Estimated by a model fitted to DFT

| crystal | method | remark | result |
|---|---|---|---|
| CoAl(110) on top of Ga2Se3(010) | ML-predicted r2SCAN+rVV10 | this method failed a lab check: work of separation | work per unit area to separate the interface into two free surfaces 1.47 J/m^2 |
| I4/mcm Mo5Ge3(110) on P4/mmm TlAlF4(001) | ML-predicted r2SCAN+rVV10 | this method failed a lab check: work of separation | work per unit area to separate the interface into two free surfaces 0.46 J/m^2 |
| SiC(100) [F-43m] on top of KCl(110) | ML-predicted r2SCAN+rVV10 | - | work per unit area to separate the interface into two free surfaces 0.6 J/m^2 |
| TbMg(110) on top of CuGaS2(101) | ML-predicted r2SCAN+rVV10 | this method failed a lab check: work of separation | work per unit area to separate the interface into two free surfaces 2.16 J/m^2 |
| ScPt(110) on top of Na2Se(111) | ML-predicted r2SCAN+rVV10 | this method failed a lab check: work of separation | work per unit area to separate the interface into two free surfaces 0.53 J/m^2 |
| Im-3m W(111) on Fm-3m Ca(100) | ML-predicted r2SCAN+rVV10 | - | work per unit area to separate the interface into two free surfaces 2.53 J/m^2 |
| CoPt(100) on top of AlGaN2(010) [wurtzite (10-10)] | ML-predicted r2SCAN+rVV10 | this method failed a lab check: work of separation | work per unit area to separate the interface into two free surfaces 2.2 J/m^2 |
| I4/mmm TiH2(101) on I41/amd Mo2N(100) | ML-predicted r2SCAN+rVV10 | - | work per unit area to separate the interface into two free surfaces 2.77 J/m^2 |
| Li2CeP2(0001) on top of SrMg2Sb2(0001) | ML-predicted r2SCAN+rVV10 | - | work per unit area to separate the interface into two free surfaces 0.64 J/m^2 |
| I41md TaP(103) on R3m KNO3(11-20) | ML-predicted r2SCAN+rVV10 | this method failed a lab check: work of separation | work per unit area to separate the interface into two free surfaces 0.63 J/m^2 |
| Ni2Si(100) on top of hexagonal YSi2(10-11) | ML-predicted r2SCAN+rVV10 | - | work per unit area to separate the interface into two free surfaces 3.08 J/m^2 |
| I4/m Zr5Te4(110) on Immm Li2PdO2(001) | ML-predicted r2SCAN+rVV10 | this method failed a lab check: work of separation | work per unit area to separate the interface into two free surfaces 0.98 J/m^2 |
| NbRu(101) on top of MgB2(0001) | ML-predicted r2SCAN+rVV10 | - | work per unit area to separate the interface into two free surfaces 5.52 J/m^2 |
| ZrTe5(010) on top of NbSi2(10-11) | ML-predicted r2SCAN+rVV10 | - | work per unit area to separate the interface into two free surfaces 1.13 J/m^2 |
| InGaO3(11-20) on top of CsCl(110) | ML-predicted r2SCAN+rVV10 | - | work per unit area to separate the interface into two free surfaces 0.65 J/m^2 |
| P-3m1 Ag2F(01-11) on R-3m Tl2O(0001) | ML-predicted r2SCAN+rVV10 | this method failed a lab check: work of separation | work per unit area to separate the interface into two free surfaces 0.74 J/m^2 |
| P4/nmm TaMoN(001) on Pm-3m SrHg(100) | ML-predicted r2SCAN+rVV10 | - | work per unit area to separate the interface into two free surfaces 1.39 J/m^2 |
| BaMoO3(100) on top of WSi2(001) | ML-predicted r2SCAN+rVV10 | - | work per unit area to separate the interface into two free surfaces 2.19 J/m^2 |
| NiAl(110) on top of RuSb2(110) | ML-predicted r2SCAN+rVV10 | this method failed a lab check: work of separation | work per unit area to separate the interface into two free surfaces 1.33 J/m^2 |
| Rh(111)/Ca-terminated CaTiO3(010) (orthorhombic perovskite structure) interface | ML-predicted r2SCAN+rVV10 | this method failed a lab check: a work of adhesion's change between two substrates | reversible work per unit area to separate the interface into two free surfaces 1.22 J/m^2 |
| β-Co(100) on top of Li(100) | ML-predicted r2SCAN+rVV10 | - | work per unit area to separate the interface into two free surfaces 2.32 J/m^2 |
| ScSi(111) on top of Ta(100) | ML-predicted r2SCAN+rVV10 | - | work per unit area to separate the interface into two free surfaces 3.32 J/m^2 |
| HoN(100) on top of BiO2(11-1) | ML-predicted r2SCAN+rVV10 | - | work per unit area to separate the interface into two free surfaces 1.75 J/m^2 |
| P42/mnm RuO2(100) on Cmcm SrSn(111) | ML-predicted r2SCAN+rVV10 | - | work per unit area to separate the interface into two free surfaces 2.09 J/m^2 |